ML estimates.

Compound & Space group & Theory & Formation energy [eV/atom] \\
\hline
Y3As3PtAu2 & P-62m & ML-r²SCAN & -1.12 \\